crystalline AuNb deposited on HfO₂ | ML-DFT-r2SCAN (remark: a learned potential made the glass) | unrelaxed W_ad: 2.74 J m-2
crystalline Hf₃Fe deposited on Al₂O₃, with 2 O/nm² at the interface | ML-DFT-r2SCAN (remark: a learned potential made the glass) | unrelaxed W_ad: 3.56 J m-2
PbMg on amorphous Al2O3 | ML-DFT-r2SCAN (remark: a learned potential made the glass) | unrelaxed W_ad: 1.30 J m-2
crystalline VC deposited on HfO₂ | ML-DFT-r2SCAN (remark: a learned potential made the glass) | unrelaxed W_ad: 1.23 J m-2
Ir₃Al deposited on HfO₂, with 2 O/nm² at the interface | ML-DFT-r2SCAN (remark: a learned potential made the glass) | unrelaxed W_ad: 2.81 J m-2
RuTi deposited on Al₂O₃ | ML-DFT-r2SCAN (remark: a learned potential made the glass) | unrelaxed W_ad: 2.86 J m-2
Sr₃Al deposited on Al₂O₃, with 4.5 O/nm² at the interface | ML-DFT-r2SCAN (remark: a learned potential made the glass) | unrelaxed W_ad: 2.47 J m-2
crystalline TaZn deposited on HfSiO₄ | ML-DFT-r2SCAN (remark: a learned potential made the glass) | unrelaxed W_ad: 1.97 J m-2
Nb₃Mo deposited on HfO₂ | ML-DFT-r2SCAN (remark: a learned potential made the glass) | unrelaxed W_ad: 3.03 J m-2
crystalline MoNb on amorphous HfO2 | ML-DFT-r2SCAN (remark: a learned potential made the glass) | unrelaxed W_ad: 2.57 J m-2
crystalline BeZrC2 on amorphous HfO2 | ML-DFT-r2SCAN (remark: a learned potential made the glass) | unrelaxed W_ad: 2.95 J m-2
Tl₃Nb deposited on ZrO₂, with 7 O/nm² at the interface | ML-DFT-r2SCAN (remark: a learned potential made the glass) | unrelaxed W_ad: 2.47 J m-2
RuMo deposited on ZrO₂ | ML-DFT-r2SCAN (remark: a learned potential made the glass) | unrelaxed W_ad: 2.72 J m-2
crystalline ZrC deposited on Al₂O₃ | ML-DFT-r2SCAN (remark: a learned potential made the glass) | unrelaxed W_ad: 1.63 J m-2
crystalline W₃TaC₄ deposited on ZrO₂ | ML-DFT-r2SCAN (remark: a learned potential made the glass) | unrelaxed W_ad: 1.93 J m-2
crystalline Pd₃Cu deposited on HfO₂ | ML-DFT-r2SCAN (remark: a learned potential made the glass) | unrelaxed W_ad: 1.16 J m-2
SbNb deposited on HfO₂ | ML-DFT-r2SCAN (remark: a learned potential made the glass) | unrelaxed W_ad: 0.42 J m-2
CoZr deposited on HfO₂ | ML-DFT-r2SCAN (remark: a learned potential made the glass) | unrelaxed W_ad: 3.34 J m-2
AgRe deposited on ZrO₂, with 7 O/nm² at the interface | ML-DFT-r2SCAN (remark: a learned potential made the glass) | unrelaxed W_ad: 2.27 J m-2
ZrAu on amorphous ZrO2 | ML-DFT-r2SCAN (remark: a learned potential made the glass) | unrelaxed W_ad: 3.33 J m-2
Tc₃Ag deposited on HfO₂ | ML-DFT-r2SCAN (remark: a learned potential made the glass) | unrelaxed W_ad: 1.21 J m-2
NiSi deposited on ZrO₂ | ML-DFT-r2SCAN (remark: a learned potential made the glass) | unrelaxed W_ad: 1.57 J m-2
crystalline Ir₃Ag deposited on ZrO₂ | ML-DFT-r2SCAN (remark: a learned potential made the glass) | unrelaxed W_ad: 1.34 J m-2
crystalline Ir3Ru on amorphous Al2O3 with 4.5 O/nm² between them | ML-DFT-r2SCAN (remark: a learned potential made the glass) | unrelaxed W_ad: 1.45 J m-2